Machine-learning estimates, not calculations

surrogate r²SCAN+rVV10 predicts that the Fd-3m Ge(110)/I-42d MgGeP2(101) interface has a work per unit area to separate the interface into two free surfaces of 1.17 J/m².
surrogate r²SCAN+rVV10 predicts that the I41md TaP(001)/Fm-3m SrS(100) interface (remark: this method failed a lab check: work of separation) has a work per unit area to separate the interface into two free surfaces of 1.35 J/m².
surrogate r²SCAN+rVV10 gives the Pm-3m HoRh(111)/P63/mcm Hf5Ge3(0001) interface a work per unit area to separate the interface into two free surfaces of 4.36 J/m².
surrogate r²SCAN+rVV10 gives the Pnma MoO3(100)/Fm-3m SrTe(100) interface a work per unit area to separate the interface into two free surfaces of 0.55 J/m².
surrogate r²SCAN+rVV10 predicts that the P312 SrGeTeO6(11-20)/P-3m1 La2O3(0001) interface has a work per unit area to separate the interface into two free surfaces of 1.57 J/m².
surrogate r²SCAN+rVV10 gives the I4/mcm Co2B(101)/Pm-3m AuZn(110) interface a work per unit area to separate the interface into two free surfaces of 3.01 J/m².
surrogate r²SCAN+rVV10 predicts that the P4/nmm BiOCl(001)/Pnma ThSe2(100) interface has a work per unit area to separate the interface into two free surfaces of 0.31 J/m².
surrogate r²SCAN+rVV10 gives the P-62m Pt2Ge(10-10)/Pm-3m CsCl(110) interface (remark: this method failed a lab check: work of separation) a work per unit area to separate the interface into two free surfaces of 0.51 J/m².
surrogate r²SCAN+rVV10 predicts that Fm-3m Pt(100) on F-43m ScPtSb(100) (remark: this method failed a lab check: work of separation) has a work per unit area to separate the interface into two free surfaces of 3.48 J/m².
surrogate r²SCAN+rVV10 predicts that the F-43m BeSe(111)A/Fm-3m Rb2Te(111) interface has a work per unit area to separate the interface into two free surfaces of 0.42 J/m².
surrogate r²SCAN+rVV10 gives the Cmcm NiB(010)/R-3m PtTe(0001) interface a work per unit area to separate the interface into two free surfaces of 1.11 J/m².
surrogate r²SCAN+rVV10 predicts that the R3m NiS(11-20)/Im-3m K(100) interface has a work per unit area to separate the interface into two free surfaces of 1.68 J/m².
surrogate r²SCAN+rVV10 predicts that Ga(010) on TiN(110) (rock salt structure) (remark: this method has passed no lab check, and failed one on pairs that react) has a reversible work per unit area to separate the interface into two free surfaces of 2.27 J/m².
surrogate r²SCAN+rVV10 gives P4/mmm TiAl(110) on P63/mcm Sc5Ge3(0001) a work per unit area to separate the interface into two free surfaces of 2.34 J/m².
surrogate r²SCAN+rVV10 predicts that the F-43m TmNiSb(110)/P42/nmc Zn3P2(100) interface has a work per unit area to separate the interface into two free surfaces of 1.71 J/m².
surrogate r²SCAN+rVV10 predicts that the Fm-3m Be2C(111)/R-3 CaSnF6(11-20) interface has a work per unit area to separate the interface into two free surfaces of 1.04 J/m².
surrogate r²SCAN+rVV10 gives P63/m LaBr3(10-10) on P-3m1 ZrSe2(0001) a work per unit area to separate the interface into two free surfaces of 0.18 J/m².
surrogate r²SCAN+rVV10 predicts that the P63/mcm Zr5Ge3(10-10)/Pnma SrSnO3(001) interface (remark: this method failed a lab check: work of separation) has a work per unit area to separate the interface into two free surfaces of 4.18 J/m².
surrogate r²SCAN+rVV10 gives Fm-3m GdSb(100) on C2/m Ni3Sn4(001) a work per unit area to separate the interface into two free surfaces of 1.48 J/m².
surrogate r²SCAN+rVV10 gives Pm-3m ZrRu(110) on P4/nmm Ta2Se(001) a work per unit area to separate the interface into two free surfaces of 1.6 J/m².
surrogate r²SCAN+rVV10 predicts that Fm-3m Ir(111) on P63/mmc Hf(10-11) has a work per unit area to separate the interface into two free surfaces of 5.9 J/m².
surrogate r²SCAN+rVV10 gives the Pnma Pd3B(001)/Pnma LaFeO3(100) interface (remark: this method failed a lab check: work of separation) a work per unit area to separate the interface into two free surfaces of 1.8 J/m².
surrogate r²SCAN+rVV10 gives the I-42d AgGaTe2(101)/F-43m ScAuSn(110) interface a work per unit area to separate the interface into two free surfaces of 1.39 J/m².
surrogate r²SCAN+rVV10 predicts that Fd-3m YPt2(110) on P42/mnm MoO2(100) has a work per unit area to separate the interface into two free surfaces of 2.6 J/m².
surrogate r²SCAN+rVV10 gives the I41/amd YSi2(101)/Pm-3m YAg(110) interface a work per unit area to separate the interface into two free surfaces of 2.34 J/m².
surrogate r²SCAN+rVV10 predicts that the P-3m1 Ni2In3(0001)/P63/mmc WB2(0001) interface has a work per unit area to separate the interface into two free surfaces of 3.19 J/m².
surrogate r²SCAN+rVV10 predicts that the Fm-3m Au(111)/Pnma SrH2(100) interface (remark: this method failed a lab check: work of separation) has a work per unit area to separate the interface into two free surfaces of 1.29 J/m².
surrogate r²SCAN+rVV10 predicts that the Pm-3m LaPd3(100)/Pn-3m SiC2N4(100) interface (remark: this method failed a lab check: work of separation) has a work per unit area to separate the interface into two free surfaces of 1.84 J/m².
surrogate r²SCAN+rVV10 gives P-4m2 AlInAs2(001) [zincblende (100)] on I-4 ZnAl2Te4(100) a work per unit area to separate the interface into two free surfaces of 0.41 J/m².
surrogate r²SCAN+rVV10 gives the Rh(111)/Si-ended FeSi-type CoSi(111) interface (remark: this method has passed no lab check, and failed one on pairs that react) a reversible work per unit area to separate the interface into two free surfaces of 4.32 J/m².
surrogate r²SCAN+rVV10 gives the I4/mcm Ir3Si(101)/P6222 NbSi2(10-11) interface a work per unit area to separate the interface into two free surfaces of 4.4 J/m².
surrogate r²SCAN+rVV10 gives Pm-3n Nb3Au(110) on I41/a BaMoO4(112) (remark: this method failed a lab check: work of separation) a work per unit area to separate the interface into two free surfaces of 2.05 J/m².